Estimated by a model fitted to DFT

ML-estimated HSE06 predicts that an extra Si atom between lattice sites adjacent to interstitial F in diamond cubic Si [Fd-3m] has a defect-pair binding energy for F_i(-1) + Si_i(0) → F_i–Si_i(-1) of 1.66 eV. ML-HSE06 gives oxygen in place of one phosphorus atom next to a beryllium atom at an interstitial site in zinc-blende GaP a binding energy of the complex formed via O_P(+1) + Be_i(+2) → O_P–Be_i(+3) of -0.59 eV. ML-HSE06 gives one Be atom in place of a host Si atom in the first coordination shell of Pt substituting for C in 4H-SiC [P63mc] a E_B (neutral) of 4.64 eV. estimated HSE06 gives a Cl atom occupying a N site next to a Ti atom occupying an Al site in wurtzite AlN [P63mc] an energy gain upon Cl_N(+2) + Ti_Al(+1) → Cl_N–Ti_Al(+3) of -1.12 eV.